| Crystal | Symmetry | Method | θD [K] |
|---|---|---|---|
| CaZn3P4 | Pm | ML-r2SCAN | 398 |
| Mo6NbTi3P6 | P1 | ML-r2SCAN | 528 |
| Cu4Ga7AlMn4Y4 | Pmm2 | ML-r2SCAN | 373 |
| Al2Rh3Ti | P4/mmm | ML-r2SCAN | 477 |
| Pt2Fe6Al4Mn3Ba | P1 | ML-r2SCAN | 324 |
| osmium disilicide | C2/m | ML-r2SCAN | 539 |
| V2Cr3TlS8 | Cm | ML-r2SCAN | 362 |
| Ga3BiLa4O12 | P-1 | ML-r²SCAN+U | 436 |
| Ca7MnSr2 | P-4m2 | ML-r2SCAN | 194 |
| Y6PdSe5 | C2/m | ML-r2SCAN | 307 |
| AlMn7N2 | P4/mmm | ML-r2SCAN | 538 |
| AuZrSc | I4mm | ML-r2SCAN | 267 |
| Ga6Au2Cu | Immm | ML-r2SCAN | 196 |
| Lu4Al2S9 | Pnnm | ML-r2SCAN | 309 |
| Sn4CuCoSr2 | Amm2 | ML-r2SCAN | 247 |
| Sr3Zn11GaNi3Rh2 | P4/mmm | ML-r2SCAN | 278 |
| Rb4CdV5O15Cl | P4 | ML-r2SCAN | 289 |
| GeYAgSn | F-43m | ML-r2SCAN | 211 |
| ZnAgZrMg | F-43m | ML-r2SCAN | 317 |
| ReCu2ZnV2O | Fd-3m | ML-r2SCAN | 434 |
| AlVCo2 | C2/m | ML-r2SCAN | 601 |
| GaIn7P8 | F-43m | ML-r²SCAN+rVV10 | 314 |
| In2Sc7Mg5La | P-6m2 | ML-r2SCAN | 323 |
| MoAl2MnO8 | Cmmm | ML-r²SCAN+U | 807 |